Estimates, from a fitted model

For each compound: ML-estimated forbidden gap [eV]; ML-estimated coefficient of thermal expansion [10⁻⁶ K⁻¹]
SrCl₂O₆: 7.4, 35.9
Ba₄Cu₁₂Tl₆Se₁₃: 1.2, 18.9
Ba₂SiTe₂S₂: 2.4, 16.7
Rb₁.₅₆Ni₂.₉₅Sn₅.₀₅O₁₆: 2.2, 8.7
CdAg2SnSe4 (I-42m): 1.0, 4.2
Ba₃B₂O₆: 5.4, 14.6
ZrFeS₃: 0.9, 12.0
Si₇H₁₂O₂: 4.7, 21.1
manganese diphosphide: 0.38, 9.2
hafnium selenite: 5.0, 14.0
BaAgBiSe₃: 1.0, 15.9
Ba₀.₁Sr₁.₉Sb₂O₇: 4.3, 9.5
Zn₀.₁Si₀.₉: 0.9, 6.2
K₂GeZn: 1.0, 32.2
cesium nitrite (Imm2): 3.5, 36.5
Lu₀.₃Nd₀.₇VO₄ (I4₁/amd): 3.6, 4.5